# Approximate values from a learned model for possibly hypothetical materials (not calculations)

Mg3Sc6U2Nb6Al12Ga3 (No. 166) | ML-r2SCAN | unscreened plasma frequency: 1.75 eV
YPtZnGe2 (P4/nmm) | ML-r2SCAN | unscreened plasma frequency: 4.49 eV
HfPd6Sb (No. 123) | ML-r2SCAN | unscreened plasma frequency: 3.31 eV
MgSc6Al5SiIr7 (No. 139) | ML-r2SCAN | unscreened plasma frequency: 2.27 eV
LaYSnSe (No. 160) | ML-r2SCAN+rVV10 | unscreened plasma frequency: 2.11 eV
LiSn2SbTe4 (No. 10) | ML-r2SCAN+rVV10 | unscreened plasma frequency: 1.67 eV
Sr3Ca4Ag4Bi6 (No. 166) | ML-r2SCAN | unscreened plasma frequency: 0.76 eV
Sc3MgZn4 (No. 139) | ML-r2SCAN | unscreened plasma frequency: 4.01 eV